ML-HSE06 predicts that C14H10CdN6Zn (space group No. 66) has a below-bandgap Fresnel reflectance of 0.053.

ML-r2SCAN+U and HSE06 gives Y2TiFe2Ge3O14 (space group P21/c) a below-bandgap Fresnel reflectance of 0.11.

ML-r2SCAN+U and HSE06 predicts that ZnV2O2F6 (space group No. 1) has a below-bandgap Fresnel reflectance of 0.065.

ML-HSE06 predicts that Cd4Ta2O9 (space group No. 165) has a below-bandgap Fresnel reflectance of 0.12.

ML-r²SCAN predicts that K5NCl2 (space group R-3m) has a below-bandgap Fresnel reflectance of 0.08.

ML-PBEsol+U gives Ni6C3S4O8 (space group No. 115) a below-bandgap Fresnel reflectance of 0.16.

ML-r²SCAN gives Ba2ZnAl6O12 (space group No. 1) a below-bandgap Fresnel reflectance of 0.067.

ML-HSE06 predicts that Sr(AuF4)F (space group No. 85) has a below-bandgap Fresnel reflectance of 0.045.

ML-HSE06 gives Y4Ti3O12 (space group No. 2) a below-bandgap Fresnel reflectance of 0.12.

ML-HSE06 gives Sb4AtSeS3I3 (space group No. 6) a below-bandgap Fresnel reflectance of 0.25.

ML-HSE06 gives LaIrTeO6 (space group No. 5) a below-bandgap Fresnel reflectance of 0.12.

ML-HSE06 predicts that CdGa4HgS8 (space group No. 1) has a below-bandgap Fresnel reflectance of 0.16.

ML-r2SCAN and r2SCAN+rVV10 gives MgAl2Te4 (space group No. 82) a below-bandgap Fresnel reflectance of 0.19.

ML-HSE06 predicts that BiMgVO5 (space group P21/c) has a below-bandgap Fresnel reflectance of 0.11.

ML-HSE06 predicts that CsSbF4 (space group No. 12) has a below-bandgap Fresnel reflectance of 0.044.

ML-HSE06 gives ZnMgSe2 (space group I-42d) a below-bandgap Fresnel reflectance of 0.15.

ML-HSE06 gives BaSrTe2 (space group No. 166) a below-bandgap Fresnel reflectance of 0.15.

ML-HSE06 gives RbMgBO3 (space group No. 12) a below-bandgap Fresnel reflectance of 0.049.

ML-HSE06 gives Li2MoO3 (space group C2/m) a below-bandgap Fresnel reflectance of 0.15.

ML-HSE06 gives La2NiMnS6 (space group No. 148) a below-bandgap Fresnel reflectance of 0.32.

ML-r²SCAN predicts that SrNd2BeO5 (space group No. 14) has a below-bandgap Fresnel reflectance of 0.12.

ML-HSE06 predicts that Ni2AlF7 (space group Pnma) has a below-bandgap Fresnel reflectance of 0.037.

ML-HSE06 gives PtSeO3 (space group No. 12) a below-bandgap Fresnel reflectance of 0.13.

ML-HSE06 predicts that CaNd2BeO5 (space group No. 14) has a below-bandgap Fresnel reflectance of 0.11.

ML-r2SCAN and r2SCAN+rVV10 predicts that GeS2 (space group No. 122) has a below-bandgap Fresnel reflectance of 0.16.

ML-HSE06 gives Ba2MnS3 (space group No. 63) a below-bandgap Fresnel reflectance of 0.14.

ML-r2SCAN+U and HSE06 gives La2ZnMnO6 (space group No. 14) a below-bandgap Fresnel reflectance of 0.16.

ML-r2SCAN and r2SCAN+rVV10 predicts that Ba2TePb4Se4S (space group No. 164) has a below-bandgap Fresnel reflectance of 0.28.

ML-HSE06 gives Mg2Cu3GeIr3S10 (space group R-3m) a below-bandgap Fresnel reflectance of 0.25.

ML-r²SCAN gives Ba2NdGaO5 (space group P21) a below-bandgap Fresnel reflectance of 0.10.

ML-HSE06 predicts that Tl5As3P2O15 (space group No. 160) has a below-bandgap Fresnel reflectance of 0.09.

ML-HSE06 predicts that HfZr2S6 (space group No. 14) has a below-bandgap Fresnel reflectance of 0.22.